{"formula": "Tl2Cu2ZrSe4", "sg": "C222", "xc": "ML-DD-r2SCANH with spin-orbit coupling", "DD-r2SCANH minimum direct gap minus fundamental gap [eV]": 0.30}